# A fitted model's guesses for known or invented materials (not calculations)

[ML-DFT-r2SCAN] CdPtSm(021) surface [Cmcm]: γ_surf = 1.12 J/m^2
[ML-DFT-r2SCAN] Cu2Be2GeO5 [P-1]: electron band mass = 0.60 m_0
[ML-DFT-r2SCAN] Al2Au2Th(112) surface [P4/nmm]: work function = 4.00 eV
[ML-DFT-r2SCAN] In2Pd3S2 [R-3m]: bulk elastic modulus = 80 GPa